Approximate values from a learned model for possibly hypothetical materials (not calculations)

Crystal	Space group	Theory	Remark	Result
lanthanum yttrium indium nitride (LaY₂InN)	#123	ML-r2SCAN	-	bulk modulus 83 GPa
Na₃Al₃Te₂O₁₂	#2	ML-r2SCAN+U	-	bulk modulus 111 GPa
La17GdO24Br6	P2/m	ML-r2SCAN	without LO-TO splitting	top optical phonon 570 cm-1
glassy Ta₀.₅₄Si₀.₃₆Nb₀.₁O₂.₃₂	-	ML-r2SCAN	a learned potential made the glass	static dielectric constant 11.4